amorphous SiO2/HfO2 with a mixed-oxide dipole layer (50% Be, 50% La) by ML-DFT-r2SCAN (remark: a learned potential made the glass; this method failed a lab check; the HfO2 is largely crystalline) => threshold shift -0.354 V
tetragonal Mg4PdAs4 (I4/m) by ML-r2SCAN+rVV10 => formation energy -0.48 eV per atom
tetragonal NaScS2 (P-4m2), temperature: 300 by ML-r2SCAN+rVV10 => mean lattice thermal conductivity with one isotope of each element at 300 K by the Boltzmann equation in r2SCAN 6.5 W/(m K)
Yb2MoV3 (P63/mmc) by ML-DFT-r2SCAN => shear modulus 29.0 GPa
InGaAs (In content 6.25%)–Al0.5Ga0.5As0.75Sb0.25 heterointerface, strained to InP (001) by ML-HSE06 + spin-orbit coupling (remark: this method failed a lab check) => hole barrier from the first layer into the second 0.10 eV
Ta2Se/SnSe2 monolayer junction by ML-r2SCAN+rVV10 => unrelaxed work of separation 0.45 J/m²
film of F-43m SiGe(110) on R-3 CaPdF6(01-12) by ML-r2SCAN+rVV10 with HSE06 band edges => valence offset (film less substrate) 3.46 eV
orthorhombic BaIr2In3 (Cmcm) by ML-r2SCAN+rVV10 => formation energy -0.41 eV per atom
CuPd(110) on WO3(001) (monoclinic tungsten trioxide structure) by ML-r2SCAN+rVV10 with HSE06 band edges => electron barrier 0.31 eV
Zn2InN (P3m1) by ML-DFT-r2SCAN => formation energy -0.01 eV per atom
amorphous Ti91N9 at 2.540 g/cm³ by ML-r2SCAN+rVV10 (remark: a learned potential made the glass) => formation energy -0.12 eV/atom
(011) inverse spinel MgIn2S4 surface (Imma) by ML-r2SCAN+rVV10 => ionization energy 5.80 eV